Surrogate-model predictions

With surrogate HSE, we obtain for Mg on C's site next to interstitial Be in 4H-SiC [P63mc] a complex binding energy for neutral defects (positive if bound) of 4.2 eV.
Calculations on a Nb–Te defect pair (NbGa–TeN) in wurtzite GaN with surrogate HSE yield a complex binding energy for Nb_Ga•• + Te_N• -> (Nb_Ga–Te_N)••• (positive if bound) of -0.81 eV.
Calculations on a Bi–K defect pair (Bi_Si–Kᵢ) in c-Si with ML-predicted HSE yield a complex binding energy for Bi_Si× + Kᵢ• + e⁻ -> (Bi_Si–Kᵢ)× (positive if bound) of 0.11 eV.
With surrogate HSE, we obtain for a Fe–N defect pair (Fe_Si–Nᵢ) in quartz (SiO₂) [No. 154] a complex binding energy for Fe_Si′ + Nᵢ′ -> (Fe_Si–Nᵢ)′′ (positive if bound) of -0.95 eV.
Calculations on a Ni–Ni defect pair (Niᵢ–Niᵢ) in bixbyite In₂O₃ [No. 206] with estimated HSE yield a complex binding energy for Fermi level at the host's own trapped hole's level (positive if bound) of -2.74 eV.
With ML-HSE, we obtain for a Be–Cu defect pair (Be_Hf–Cuᵢ) in monoclinic HfO₂ a complex binding energy for Be_Hf′′ + Cuᵢ•• -> (Be_Hf–Cuᵢ)× (positive if bound) of 2.58 eV.
Calculations on a Sn–Ni defect pair (Sn_Zr–Niᵢ) in m-ZrO₂ with ML-estimated HSE yield a complex binding energy for Fermi level at the host's own trapped hole's level (positive if bound) of 0.07 eV.
Calculations on Mn on Al's site next to interstitial Ni in wurtzite AlN [P63mc] with estimated HSE yield a complex binding energy for Mn_Al• + Niᵢ• -> (Mn_Al–Niᵢ)•• (positive if bound) of 0.43 eV.